Formula & Symmetry & System & Method & Remark & Result \\
\hline
Sc$_2$ZrZnN & P3, #143 & - & ML-r²SCAN & - & estimated VBM–CBM gap 0.00 eV \\
Rh$_3$Al/amorphous HfSiO$_4$ & - & - & ML-r²SCAN & a learned potential made the glass & work of separation with slabs frozen at the interface geometry 1.18 J m-2 \\
NaRuH3 & R-3c & - & ML-HSE06 & - & estimated VBM–CBM gap 1.83 eV \\
MgV$_4$O$_8$ & Imm2, #44 & 300 K & ML-r²SCAN+U & - & k$_L$ (no isotope scattering) 13.3 W/mK \\
NbZn3 on AlN(0001) & - & - & ML-r²SCAN with HSE06 band edges & this method failed a lab check & electron barrier height 2.60 eV \\
RhSbO$_4$ & P-42$_1$m, #113 & (101)-oriented surface, from the bulk band edges & ML-r²SCAN & - & ionisation energy 6.19 eV \\
amorphous copper-tungsten-zirconium (70 at.% Cu, 17 at.% W and 13 at.% Zr) & - & - & ML-r²SCAN & a learned potential made the glass & formation energy 0.15 eV atom⁻¹ \\
3C-SiC(100) with a RhBi overlayer & - & - & ML-r²SCAN with HSE06 band edges & this method failed a lab check & electron barrier height 0.77 eV \\
non-crystalline germanium-silicon-antimony-selenium (10 at.% Ge, 16 at.% Si, 41 at.% Sb and 33 at.% Se) & - & - & ML-r²SCAN with HSE06's shift & a learned potential made the glass; this method failed a lab check & estimated Tauc gap 0.59 eV \\
AsP$_3$O$_{10}$ & C2, #5 & - & ML-r²SCAN & - & electronic contribution to the dielectric constant from r2SCAN 2.79 \\
Fddd Sc2S3(001) on P-3m1 CaCd2P2(0001) & - & - & ML-r²SCAN+rVV10 with HSE06 band edges & - & valence-band edge of the film above that of the substrate -1.11 eV \\
RuAsTe & P2$_1$, #4 & As vacancy hopping, ion charge: 1, path: the easiest & ML-r²SCAN+rVV10 on a learned potential's paths & - & barrier height for migration 1.68 eV \\